Approximate values: calculated results with some random noise added.

Here the metastable transition level below conduction band (+1/0) for the (Cl(O) + Ge(Ga)) complex in β-Ga2O3 is given by approximate DFT-HSE06 as about 0.62 eV.
This section concerns the InP–a-Sc0.9Mg0.1O1.45 interface (remark: a learned potential made the glass; this method failed its lab check), whose electron barrier in approximate r²SCAN with hybrid band edges is about 2.59 eV.
We consider Ca on Hf's site next to Si on Hf's site in monoclinic HfO2 (P21/c), for which the approximate DFT-HSE06 metastable transition level above valence band (-1/-2) is about 0.86 eV.
In the approximate r²SCAN with HSE06 band edges description of OsB2/α-Ga2O3(11-20) (remark: this method failed its lab check), the electron barrier is about 0.72 eV.
Based on approximate DFT-HSE06, the metastable transition level below conduction band (+2/+1) for the (F(O) + Si(La)) complex in hexagonal La2O3 (No. 164) is estimated at about 0.47 eV.
If approximate DFT-HSE06 is used for Hf on In's site next to interstitial H in InGaZnO4 (P2/m, an ordered alloy), the resulting binding energy (positive if they attract) (between neutral defects) is 0.53 eV.
For Ge/Si0.9375Sn0.0625 on Ge(001), we find the approximate HSE06+SOC electron barrier from the first layer into the second to be about -0.9 eV.
According to approximate HSE06+SOC, the electron barrier from the first layer into the second for In0.75Al0.25As0.9375P0.0625/In0.4375Al0.5625As on InP(001) equals 0.35 eV.
Result for the PbS(100)/SrAgP(10-10) heterointerface, approximate r²SCAN+rVV10 with HSE06 band edges level, conduction offset (film less substrate): -0.93 eV.
Approximate DFT-HSE06 | the (Sr(Hf) + Vac(O)) complex in monoclinic HfO2 (No. 14) | binding energy (positive if they attract) (Fermi level at mid-gap) | 1.65 eV
[approximate DFT-HSE06] The transition level below conduction band (+1/0) for the (N(Ge) + H(i)) complex in Ge (remark: at or just beyond a band edge in HSE06) is 0.8 eV.
Estimated segregation energy (from the interior of Si0.5Ge0.5) for H_i at the Si0.5Ge0.5/Si(001) heterointerface (impurity sheet density 0.84×10¹⁴ cm⁻²) (remark: the alloy is an ordered stand-in) (approximate DFT-r2SCAN): about -0.07 eV.
Here the vacancy formation energy for diffusion of the Ga(Ti)-Vac(Ti) complex in Ti (No. 194, hcp) is given by approximate DFT-r2SCAN as about 2.50 eV.
The approximate DFT-HSE06 data give the transition level below conduction band (0/-1) for the (Sc(Zr) + Ta(Zr)) complex in monoclinic ZrO2 as about -0.11 eV.
Property: metastable transition level above valence band (-1/-2); system: the (C(B) + Mg(B)) complex in BN (No. 216); approximate DFT-r2SCAN value: about 4.34 eV.
Method: approximate DFT-r2SCAN; property: vacancy formation energy; structure: diffusion of the Mn(Pt)-Vac(Pt) complex in Pt (remark: In r2SCAN the guest polarises the host, so that the supercell has 16 Bohr magnetons at the lowest form, and 8 at the saddle); value: about 0.6 eV.
Within the approximate DFT-HSE06 approximation, the binding energy (positive if they attract) (between neutral defects) for the (In(Zn) + N(O)) complex in ZnO takes the value about 2.05 eV.
